Approximate values from a learned model for known or invented materials (not simulated directly).

| crystal | symmetry | method | T_lum (film thickness 10 nm) [%] |
|---|---|---|---|
| Y3Pd9Zn2 | P4/mmm | ML-r2SCAN | 20 |
| Sc4MnAl3Zn3Sn | C2/m | ML-r2SCAN | 26 |
| Ba₄Nb₁₄O₂₃ | Cmmm, orthorhombic | ML-r2SCAN | 43 |
| Ti₂RhZn₃ | P4/nmm, tetragonal | ML-r2SCAN | 21 |
| SrAuBi₂ | Cmmm, orthorhombic | ML-r2SCAN+rVV10 | 29 |
| MnCo₅Ga₂ | I4/mmm, tetragonal | ML-r2SCAN | 23 |
| HfTiNi2La2Ga2 | P-4m2 | ML-r2SCAN | 21 |
| TaNb₆Cr₂ | C2/m, monoclinic | ML-r2SCAN | 16 |